Machine-learning estimates, not calculations

At the estimated r2SCAN+rVV10 level, P-6m2 WC(10-11) on P-3m1 Sm2O2Se(01-11) (remark: this method failed a lab check: work of separation) shows a work of separation of 2.13 J m⁻². According to estimated r2SCAN+rVV10, Pm-3m NbO(100) on Fm-3m Li2S(110) (remark: this method failed a lab check: work of separation) has a work of separation of 1.02 J m⁻². According to estimated r2SCAN+rVV10, cubic Fe(100) covered by hexagonal LaGa2(10-11) has a work of separation of 2.8 J m⁻². According to estimated r2SCAN+rVV10, hexagonal Ti(0001) covered by cubic Ba3SnO(110) has a work of separation of 1.42 J m⁻². According to estimated r2SCAN+rVV10, tetragonal Fe2B(211) covered by hexagonal YCu5(11-21) has a work of separation of 3.24 J m⁻². According to estimated r2SCAN+rVV10, orthorhombic LaScO3(001) covered by cubic ZrRh3(110) (remark: this method failed a lab check: work of separation) has a work of separation of 2.23 J m⁻². According to estimated r2SCAN+rVV10, fcc Co(110) covered by tetragonal Mo3B2(110) has a work of separation of 5.5 J m⁻². According to estimated r2SCAN+rVV10, rhombohedral YOF(0001) covered by kagome CoSn(0001) (remark: this method failed a lab check: work of separation) has a work of separation of 0.41 J m⁻².